These calculated values have been blurred a little, so none is exact

beta-Si3N4, Al incorporated on the Si sublattice complexed with C incorporated on the Si sublattice; approximate HSE06; transition level above valence band (-1/-2) 4.4 eV
alpha-GaN, In incorporated on the Ga sublattice complexed with Mn incorporated on the Ga sublattice; approximate HSE06; transition level above valence band (+1/0) 0.66 eV
anatase TiO2 (I41/amd), Y on Ti's site next to interstitial H; approximate HSE06; transition level above valence band (+1/0) 0.65 eV
alpha-Al2O3, C incorporated on the O sublattice complexed with C incorporated on the O sublattice; approximate HSE06 (remark: a level of C_O–C_O may be missing); transition level above valence band (+1/0) 4.27 eV